Estimated by a model fitted to DFT

Calculations on orthorhombic cesium peroxide (010) on top of hexagonal cadmium sulfide (0001)A with ML-estimated r²SCAN+rVV10 yield a work of separation of 0.7 J/m².

Calculations on chalcopyrite magnesium germanium arsenide (110) on top of hexagonal SrCuAs(10-12) with ML-estimated r²SCAN+rVV10 yield a work of separation of 1.2 J/m².

With ML-estimated r²SCAN+rVV10, we obtain for A15 Nb<sub>3</sub>Te(100) on top of monoclinic Ni<sub>3</sub>Sn<sub>4</sub>(100) a work of separation of 3.6 J/m².

With ML-estimated r²SCAN+rVV10, we obtain for Fd-3m Ge(111) on Pnma BaCl2(001) a work of separation of 0.5 J/m².

With ML-estimated r²SCAN+rVV10, we obtain for cubic zirconium carbide (100) on top of trigonal platinum diselenide (0001) a work of separation of 0.9 J/m².

Calculations on P63/mmc PtSb(10-10) on R-3m Sb2Te3(0001) with ML-estimated r²SCAN+rVV10 (remark: this method failed a lab check: work of separation) yield a work of separation of 0.3 J/m².

With ML-estimated r²SCAN+rVV10, we obtain for tetragonal iron platinum (100) on top of monoclinic tantalum ditelluride (20-1) a work of separation of 1.6 J/m².

With ML-estimated r²SCAN+rVV10, we obtain for cubic niobium nitride (100) on top of cubic Pd<sub>3</sub>Sn(100) a work of separation of 2.6 J/m².

Calculations on monoclinic Cu<sub>2</sub>SiSe<sub>3</sub>(010) on top of cubic indium antimonide (110) with ML-estimated r²SCAN+rVV10 yield a work of separation of 0.6 J/m².

Calculations on monoclinic tantalum triselenide (10-1) on top of rhombohedral PtTe(0001) with ML-estimated r²SCAN+rVV10 yield a work of separation of 0.3 J/m².

Calculations on the titanium dioxide (001) (anatase structure)/magnesium(0001) interface with ML-estimated r²SCAN+rVV10 (remark: this method failed a lab check: a work of adhesion's change between two substrates) yield a work of separation of 1.2 J/m².

Calculations on the strontium molybdate(IV) (110) (cubic perovskite type)/tantalum(110) interface with ML-estimated r²SCAN+rVV10 (remark: this method has passed no lab check, and failed one on pairs that react) yield a work of separation of 3 J/m².

Calculations on cubic ScPt(110) on top of kagome CoSn(20-21) with ML-estimated r²SCAN+rVV10 yield a work of separation of 2.4 J/m².

Calculations on hexagonal samarium(0001) on top of rhombohedral indium monoselenide (0001) with ML-estimated r²SCAN+rVV10 (remark: this method failed a lab check: work of separation) yield a work of separation of 2 J/m².

With ML-estimated r²SCAN+rVV10, we obtain for La(111) on TiAl-ended Ti3AlC(001) (antiperovskite structure) (remark: this method has passed no lab check, and failed one on pairs that react) a work of separation of 2.2 J/m².

Calculations on P63mc KSnAs(10-10) on I4/mmm Ba2ZnN2(001) with ML-estimated r²SCAN+rVV10 yield a work of separation of 1 J/m².

Calculations on bcc cesium(110) on top of α-Th(100) with ML-estimated r²SCAN+rVV10 yield a work of separation of 0.5 J/m².

Calculations on R-3c Ni3C(01-12) on Pnma GdAlO3(110) with ML-estimated r²SCAN+rVV10 (remark: this method failed a lab check: work of separation) yield a work of separation of 1.9 J/m².

With ML-estimated r²SCAN+rVV10, we obtain for orthorhombic BaB<sub>2</sub>Se<sub>6</sub>(001) on top of tetragonal zinc silicon arsenide (110) a work of separation of 0.3 J/m².

Calculations on hexagonal Zr<sub>5</sub>Si<sub>3</sub>(10-10) on top of cubic SrTl(100) with ML-estimated r²SCAN+rVV10 yield a work of separation of 2.4 J/m².

Calculations on cubic TaIr<sub>3</sub>(100) on top of fluorite-type nickel disilicide (111) with ML-estimated r²SCAN+rVV10 yield a work of separation of 4.6 J/m².

Calculations on α-V<sub>3</sub>S(110) on top of tetragonal CoPt(100) with ML-estimated r²SCAN+rVV10 yield a work of separation of 3.9 J/m².

With ML-estimated r²SCAN+rVV10, we obtain for tetragonal hafnium dihydride (101) on top of monoclinic hafnium triselenide (10-1) (remark: this method failed a lab check: work of separation) a work of separation of 1.6 J/m².

Calculations on the ZrO2-terminated barium zirconate (001) (cubic perovskite type)/nickel(001) interface with ML-estimated r²SCAN+rVV10 (remark: this method failed a lab check: a work of adhesion's change between two substrates) yield a work of separation of 1.7 J/m².